{"compound": "orthorhombic Al2ScLuO6", "space_group": "Ibca", "system": "(1 1 1) surface plane", "method": "ML-r2SCAN", "ionization potential (IP) [eV]": 6.4}
{"compound": "Tl2CuTaO4", "space_group": "C2", "system": "neutral Cu vacancy, Cu-rich", "method": "ML-r2SCAN+rVV10", "formation enthalpy [eV]": 0.9}
{"compound": "tetragonal NbRbN2", "space_group": "I-42d", "system": "(1 0 1) surface plane", "method": "ML-r2SCAN", "ionization potential (IP) [eV]": 2.8}
{"compound": "rhombohedral Cd2Ba3P2Se2", "space_group": "R-3m", "system": "neutral vacancy on the selenium sublattice, under selenium-rich conditions", "method": "ML-r2SCAN", "formation enthalpy [eV]": 4.9}